{"compound": "monolayer arsenene in contact with Ir(100)", "method": "ML-r²SCAN+rVV10 with HSE06 band edges", "remark": "this method failed a lab check", "electron barrier [eV]": 0.95}
{"compound": "largely disordered Al3Ru on amorphous HfO2 with 4.5 O/nm² between them", "method": "ML-DFT-r2SCAN", "remark": "a learned potential made the glass; this method failed a lab check", "effective work function [eV]": 3.61}
{"compound": "monoclinic Ag2SiS3(10-1) on a hexagonal CdSe(10-10) substrate", "method": "ML-r²SCAN+rVV10 with HSE06 band edges", "valence offset (film less substrate) [eV]": -0.05}
{"compound": "orthorhombic Sc2TiTe12As6", "space_group": "Pnma", "method": "ML-r²SCAN+rVV10", "bulk modulus [GPa]": 25.6}
{"compound": "V3B2 contact to ZnO(0001)", "method": "ML-r²SCAN with HSE06 band edges", "remark": "this method failed a lab check", "electron barrier [eV]": -0.65}
{"compound": "CuAl contact to Si(110)", "method": "ML-r²SCAN with HSE06 band edges", "remark": "this method failed a lab check", "electron barrier [eV]": 0.59}
{"compound": "hexagonal Sr4Hg2Sb2Se3", "space_group": "P63/mmc", "system": "neutral vacant selenium site (Vac(Se)), Se-rich", "method": "ML-r²SCAN+rVV10", "defect formation energy [eV]": 4.67}
{"compound": "(100) cubic CrMo7 surface", "space_group": "Im-3m", "method": "ML-DFT-r2SCAN", "surface energy [J/m²]": 3.25}
{"compound": "Li3TaTe2Se2", "space_group": "Cmm2", "method": "ML-r²SCAN+rVV10", "hole mass [m_e]": 0.98}
{"compound": "monolayer Sb2Te3 on PdBi2", "method": "ML-r²SCAN+rVV10", "unrelaxed work of separation [J/m²]": 0.37}
{"compound": "non-crystalline In0.68Si0.32O1.66", "method": "ML-r²SCAN+rVV10", "remark": "a learned potential made the glass", "Young's modulus [GPa]": 93}
{"compound": "rhombohedral LiTaO3", "space_group": "R3c", "system": "substitutional fluorine impurity at the oxygen site (F(O))", "method": "an ML model of the study of a defect (r²SCAN, against HSE06's band edges)", "remark": "further charges may be stable", "defect's formation energy in mid-gap, under the growth that favours it [eV]": -1.15}
{"compound": "(0001) rhombohedral Sr2Rh3Sc surface", "space_group": "R-3m", "method": "ML-DFT-r2SCAN", "work function [eV]": 2.29}
{"compound": "WGe2O6", "space_group": "C2/c", "system": "Ge and W on each other's sites, charge: 0", "method": "ML-r²SCAN+U", "energy to exchange two nearby atoms [eV]": 1.81}
{"compound": "HfIr on top of amorphous Al2O3, interfacial oxygen 4.5 nm⁻²", "method": "ML-DFT-r2SCAN", "remark": "a learned potential made the glass; this method failed a lab check", "effective work function [eV]": 4.20}
{"compound": "orthorhombic Ni2Rh5Sn", "space_group": "Pbam", "method": "ML-DFT-r2SCAN", "estimated band gap [eV]": 0.00}
{"compound": "Hf5Sn3 contact to H-terminated diamond(100)", "method": "ML-DFT-r2SCAN", "interface energy [J/m²]": 1.42}
{"compound": "cubic La4Sc4InS6", "space_group": "Pm-3m", "method": "ML-DFT-r2SCAN", "estimated band gap [eV]": 0.00}
{"compound": "tetragonal PrSn2Ge", "space_group": "P4mm", "method": "ML-DFT-r2SCAN", "energy of formation [eV per atom]": -0.45}
{"compound": "CrGeSbO6", "space_group": "P42nm", "system": "(110) surface", "method": "ML-RPBE", "adsorption energy of OH by RPBE [eV]": 0.15}
{"compound": "K5Ge6O12", "space_group": "P-1", "system": "(114) surface", "method": "ML-r²SCAN+U+rVV10", "surface energy [J/m²]": 0.54}
{"compound": "Fr6HBr3F2", "space_group": "C2/m", "method": "ML-r²SCAN+rVV10", "mean electron mass [electron masses]": 0.47}
{"compound": "Nb3HfMo8", "space_group": "R3m", "method": "ML-DFT-r2SCAN", "estimated band gap [eV]": 0.00}
{"compound": "amorphous Ge26Te59Se15", "method": "ML-r²SCAN with HSE06's shift", "remark": "a learned potential made the glass; this method failed a lab check", "estimated Tauc gap [eV]": 0.70}